ML estimates.

Task: estimate the ML-DFT (r2SCAN) result for non-crystalline Ge<sub>25.7</sub>Al<sub>13.2</sub>O<sub>40.9</sub>N<sub>20.2</sub> (remark: a learned potential made the glass).
Answer: estimated band gap E<sub>g</sub> including band-tail states 2.82 eV

Task: estimate the ML-hybrid DFT (HSE06) result for non-crystalline gallium-arsenic-antimony (37 at.% Ga, 44 at.% As and 19 at.% Sb) (remark: a learned potential made the glass).
Answer: estimated band gap (tail states excluded) 1.68 eV

Q: What does ML-hybrid DFT (HSE06) give for amorphous Al39Si36Sc25 oxynitride with 34% N (remark: a learned potential made the glass)?
A: The estimated band gap E<sub>g</sub> including band-tail states is 4.15 eV.

Q: What does ML-hybrid DFT (HSE06) give for amorphous As26Ga13S61 (remark: a learned potential made the glass)?
A: The estimated band gap (tail states excluded) is 2.43 eV.

Q: What does ML-DFT (r2SCAN) give for non-crystalline Si<sub>30.3</sub>Ti<sub>5.8</sub>O<sub>47.3</sub>N<sub>16.6</sub> (remark: a learned potential made the glass)?
A: The estimated band gap E<sub>g</sub> including band-tail states is 2.06 eV.

Task: estimate the ML-DFT (r2SCAN) result for non-crystalline Y<sub>20.8</sub>Si<sub>20</sub>O<sub>35.6</sub>N<sub>23.7</sub> (remark: a learned potential made the glass).
Answer: estimated band gap E<sub>g</sub> including band-tail states 3.35 eV

Q: What does ML-hybrid DFT (HSE06) give for amorphous Ge12As10Se78 (remark: a learned potential made the glass)?
A: The estimated band gap (tail states excluded) is 2.30 eV.

Task: estimate the ML-r²SCAN+D3 result for non-crystalline gallium-antimony-sulfur (17 at.% Ga, 10 at.% Sb and 73 at.% S) (remark: a learned potential made the glass).
Answer: estimated band gap (tail states excluded) 1.43 eV

Q: What does ML-DFT (r2SCAN) give for non-crystalline Si<sub>34</sub>Ti<sub>1.1</sub>O<sub>54.5</sub>N<sub>10.4</sub> (remark: a learned potential made the glass)?
A: The estimated band gap E<sub>g</sub> including band-tail states is 2.75 eV.

Q: What does ML-DFT (r2SCAN) give for non-crystalline Ge<sub>36.2</sub>O<sub>46.6</sub>N<sub>17.2</sub> (remark: a learned potential made the glass)?
A: The estimated band gap E<sub>g</sub> including band-tail states is 2.58 eV.

Task: estimate the ML-r²SCAN+D3 result for non-crystalline germanium-silicon-selenium-sulfur (7 at.% Ge, 16 at.% Si, 65 at.% Se and 12 at.% S) (remark: a learned potential made the glass).
Answer: estimated band gap (tail states excluded) 1.97 eV

Task: estimate the ML-r²SCAN+D3 result for amorphous Sb25Si13Te49S13 (remark: a learned potential made the glass).
Answer: estimated band gap (tail states excluded) 1.32 eV

Task: estimate the ML-hybrid DFT (HSE06) result for non-crystalline Ta-Si-La-O (cation ratio Ta:Si:La = 74:20:6) (remark: a learned potential made the glass).
Answer: estimated band gap E<sub>g</sub> including band-tail states 4.77 eV

Q: What does ML-hybrid DFT (HSE06) give for non-crystalline germanium-silicon-antimony-tellurium (23 at.% Ge, 11 at.% Si, 5 at.% Sb and 61 at.% Te) (remark: a learned potential made the glass)?
A: The estimated band gap (tail states excluded) is 1.36 eV.

Q: What does ML-hybrid DFT (HSE06) give for amorphous Sr60S30Ta10 oxynitride with 14% N (remark: a learned potential made the glass)?
A: The estimated band gap E<sub>g</sub> including band-tail states is 4.21 eV.

Q: What does ML-DFT (r2SCAN) give for non-crystalline Mg-Al-Si-O (cation ratio Mg:Al:Si = 42:36:22) (remark: a learned potential made the glass)?
A: The estimated band gap E<sub>g</sub> including band-tail states is 4.00 eV.

Task: estimate the ML-DFT (r2SCAN) result for non-crystalline Sr<sub>20.7</sub>Si<sub>18.5</sub>La<sub>4.8</sub>O<sub>38.1</sub>N<sub>17.9</sub> (remark: a learned potential made the glass).
Answer: estimated band gap E<sub>g</sub> including band-tail states 2.69 eV

Q: What does ML-hybrid DFT (HSE06) give for amorphous Ge28Te54S18 (remark: a learned potential made the glass)?
A: The estimated band gap (tail states excluded) is 1.48 eV.

Q: What does ML-hybrid DFT (HSE06) give for non-crystalline Si<sub>29.2</sub>Ti<sub>6</sub>O<sub>53.8</sub>N<sub>11</sub> (remark: a learned potential made the glass)?
A: The estimated band gap E<sub>g</sub> including band-tail states is 3.39 eV.

Task: estimate the ML-hybrid DFT (HSE06) result for amorphous Ge42Si22S36 (remark: a learned potential made the glass).
Answer: estimated band gap (tail states excluded) 1.87 eV

Task: estimate the ML-r²SCAN+D3 result for amorphous As15Si10Te48S27 (remark: a learned potential made the glass).
Answer: estimated band gap (tail states excluded) 1.27 eV

Q: What does ML-hybrid DFT (HSE06) give for amorphous As24Ge8Se36S32 (remark: a learned potential made the glass)?
A: The estimated band gap (tail states excluded) is 2.54 eV.

Task: estimate the ML-DFT (r2SCAN) result for non-crystalline Si-Y-Sr-La-O (cation ratio Si:Y:Sr:La = 60:24:9:7) (remark: a learned potential made the glass).
Answer: estimated band gap E<sub>g</sub> including band-tail states 4.59 eV

Q: What does ML-hybrid DFT (HSE06) give for non-crystalline Si<sub>20.5</sub>Ta<sub>9.5</sub>Sc<sub>6.6</sub>O<sub>41.2</sub>N<sub>22.2</sub> (remark: a learned potential made the glass)?
A: The estimated band gap E<sub>g</sub> including band-tail states is 3.66 eV.

Q: What does ML-hybrid DFT (HSE06) give for amorphous Si38La36Al26 oxide (remark: a learned potential made the glass)?
A: The estimated band gap E<sub>g</sub> including band-tail states is 5.64 eV.

Task: estimate the ML-DFT (r2SCAN) result for amorphous Al68Y19Si13 oxide (remark: a learned potential made the glass).
Answer: estimated band gap E<sub>g</sub> including band-tail states 4.34 eV

Task: estimate the ML-r²SCAN+D3 result for non-crystalline germanium-silicon-tellurium-selenium (34 at.% Ge, 8 at.% Si, 32 at.% Te and 26 at.% Se) (remark: a learned potential made the glass).
Answer: estimated band gap (tail states excluded) 1.21 eV

Task: estimate the ML-hybrid DFT (HSE06) result for non-crystalline Si<sub>27.5</sub>Ti<sub>6.9</sub>O<sub>59.8</sub>N<sub>5.9</sub> (remark: a learned potential made the glass).
Answer: estimated band gap E<sub>g</sub> including band-tail states 3.75 eV

Task: estimate the ML-hybrid DFT (HSE06) result for non-crystalline silicon-arsenic-tellurium-selenium (4 at.% Si, 19 at.% As, 65 at.% Te and 12 at.% Se) (remark: a learned potential made the glass).
Answer: estimated band gap (tail states excluded) 1.38 eV

Q: What does ML-DFT (r2SCAN) give for non-crystalline Si-Ti-Al-O (cation ratio Si:Ti:Al = 45:34:21) (remark: a learned potential made the glass)?
A: The estimated band gap E<sub>g</sub> including band-tail states is 3.09 eV.

Q: What does ML-DFT (r2SCAN) give for non-crystalline Si<sub>23</sub>Ta<sub>9.7</sub>Ti<sub>3.2</sub>O<sub>39.1</sub>N<sub>25</sub> (remark: a learned potential made the glass)?
A: The estimated band gap E<sub>g</sub> including band-tail states is 2.15 eV.

Q: What does ML-hybrid DFT (HSE06) give for amorphous Si53Ta29Al10Mg8 oxynitride with 17% N (remark: a learned potential made the glass)?
A: The estimated band gap E<sub>g</sub> including band-tail states is 3.86 eV.